This document contains no calculations or measurements, only machine-learned estimates of what each named method would give. Some random noise has been added.

What does ML-estimated r2SCAN give for the relaxed work of separation (impurity left on the energetically preferred surface) of the Cu(001)/ruthenium diboride-type RuB2(110) boundary decorated with 4.6e14 Cl atoms per square centimetre (remark: not checked against measurements)? 0.9 J/m².
System: the Be_Si substitutional defect at the junction of Al (fcc) and Si(111) (remark: an idealized interface); functional: ML-estimated r2SCAN; segregation energy (minimum dopant energy over interface sites minus its energy within the semiconductor): -1.4 eV.
For Pd2Si(0001) (Fe2P structure) coated with W(110), with C at a dose of 1.1e15 cm^-2 at the boundary (remark: this method has passed no lab check, and failed one on pairs that react), the ML-estimated r2SCAN+rVV10 relaxed work of separation (cost per unit area of detaching the film, with the impurity on the more favourable face) is 2.4 J/m².
For reference, the ML-estimated HSE06 total cluster binding energy for the N2SV complex in silicon (remark: all defects neutral) is 7.5 eV.
The short answer is that the ML-estimated HSE06 pairing energy (isolated neutral defects minus neutral pair, positive if bound) for the S_Ge substitutional defect with an interstitial Cu atom as its nearest neighbour in SiGe (F-43m) is 0.79 eV.
Q: What is the ML-estimated r2SCAN segregation energy (energy change on moving the dopant from inside the semiconductor to its most stable interface site) for a single S interstitial at the boundary between Si(001) and a film of Sc3Si5 (remark: an idealized interface)? A: -1.8 eV.
Note on an extra Na atom between lattice sites in the first coordination shell of P at a site normally held by Ge in Ge (Fd-3m): binding energy (energy released when two neutral defects form a neutral pair) with ML-estimated HSE06 is about 0.7 eV.
According to ML-estimated HSE06, the pair binding energy (energy of the isolated neutral defects minus that of the neutral pair) for the first-neighbour pair formed by a single Pd atom replacing Ge and a single Zn interstitial in SiGe (F-43m) equals 2.2 eV.
ML-estimated HSE06 puts the pair stabilization energy (energy saved by combining two neutral defects into a neutral complex) for silicon containing Zr at an interstitial site and a single Sc interstitial as nearest neighbours at 1.24 eV.
Next is TiN(001)/C49-type TiSi2(001) with H impurities at 1.1e15 cm⁻² between film and substrate (remark: not checked against measurements), where ML-estimated r2SCAN puts the relaxed film-substrate work of separation at about 0.5 J/m2.
What does ML-estimated HSE06 give for the sequential binding energy (energy with which the preformed neutral cluster holds one further neutral interstitial) of germanium containing the N_i defect attached to a monovacancy with one Be substituted in its first shell? about 4.0 eV.
Based on ML-estimated HSE06, the neutral-pair binding energy for the 1NN complex of Cu on a host lattice site with a single As atom replacing Ge in germanium is estimated at 1.2 eV.
